Ta (space group P63/mmc, no. 194), isolated Nb solute atom / ML-r2SCAN / heat of solution ΔH_sol from the pure element 0.1 eV
Sr2PbHfO6 (space group P21/c) / ML-r2SCAN (remark: without LO-TO splitting) / highest phonon wavenumber at q = 0 (without LO–TO splitting) 713 cm-1
trigonal HfS2 (0001)/TlTe (0001) (P-6m2) interface / ML-r2SCAN+rVV10 with HSE06 band edges / ΔEv (HfS2 relative to TlTe) -1.5 eV
ThPd5Si (space group P4/mmm) / ML-r2SCAN / G 48 GPa
C2H8Se5Cd2Sb (space group P21/c, no. 14) / ML-r2SCAN+rVV10 / valence-band hole effective mass 2.6 m0
Eu2P3O10 (space group Cm) / ML-r2SCAN / formation energy per atom -2.9 eV per atom
Ni5ScSn (space group P21, no. 4) / ML-r2SCAN / G 62 GPa
AlIrLi14 (space group P-3m1, no. 164) / ML-r2SCAN / bare plasma frequency ωpl 4.7 eV
CrF6LiMn (space group P-31c, no. 163) / ML-r2SCAN+U / valence-band hole effective mass 19 m0
amorphous Si37.7La2.4O21.6N38.3 / ML-r2SCAN+rVV10 (remark: a learned potential made the glass) / formation energy per atom -1.7 eV per atom
CaGa2Mg2P4 (space group R-3m, no. 166), magnesium-on-calcium antisite defect (Mg_Ca) / ML-r2SCAN+rVV10 with HSE06 band edges (remark: further charges may be stable) / transition level ε(+1/0) measured from the VBM 0.0 eV
AgBaBiS3 (space group P21/m, no. 11) / ML-r2SCAN / ε_inf 7.4
LiNaO6TaW (space group R-3m, no. 166) / ML-r2SCAN / estimated bandgap 0.0 eV
(100)-oriented orthorhombic AlO3Sm surface, from the bulk band edges / ML-r2SCAN+U (remark: 4f levels left out) / VBM depth below vacuum 7.1 eV
amorphous (Al0.73Y0.27)2O3 / ML-r2SCAN with HSE06's shift (remark: a learned potential made the glass; this method failed a lab check) / estimated Tauc-plot optical bandgap 5.8 eV
Li2Mg2O6TiZn (space group C2/m, no. 12) / ML-r2SCAN / G 93 GPa